Surrogate-model predictions

{"formula": "trigonal PtSe2(0001) on rhombohedral KPrS2(0001)", "xc": "estimated r2SCAN+rVV10", "remark": "this method failed a lab check: work of separation", "separation work [J/m²]": 0.3}
{"formula": "Pm-3m HfRu(110) on P-4m2 HgCdTe2(112) [zincblende (110)]", "xc": "estimated r2SCAN+rVV10", "remark": "this method failed a lab check: work of separation", "separation work [J/m²]": 2.08}
{"formula": "tetragonal ZrSiS(001) on rhombohedral NaYS2(10-14)", "xc": "estimated r2SCAN+rVV10", "remark": "this method failed a lab check: work of separation", "separation work [J/m²]": 0.39}
{"formula": "trigonal SiO2(10-11) on cubic RbCl(100)", "xc": "estimated r2SCAN+rVV10", "separation work [J/m²]": 0.85}